Estimates, from a fitted model

The tabulated ML-estimated band gap of PbSe0.75S0.25 is 0.36 eV. The tabulated ML-estimated band gap of Ca1.2Sr0.8GaNbO6 is 3.46 eV. The tabulated ML-estimated band gap of RbZrAsSe5 is 1.19 eV. The tabulated ML-estimated band gap of CaN2I5 is 2.45 eV. The tabulated ML-estimated band gap of SrTlPSe4 (space group P21/m) is 1.90 eV. The tabulated ML-estimated band gap of GeHfSe3 is 1.19 eV. The tabulated ML-estimated band gap of Ca0.47Sn0.53O is 2.64 eV. The tabulated ML-estimated band gap of Nd4Se2.97Mo0.03O4 is 1.81 eV. The tabulated ML-estimated band gap of YP0.4As0.6O4 is 6.20 eV. The tabulated ML-estimated band gap of CdSe0.5Te0.5 is 1.34 eV. The tabulated ML-estimated band gap of Sc0.85Y0.15Br3 is 3.03 eV. The tabulated ML-estimated band gap of SbPS1.6O2.4 is 3.31 eV.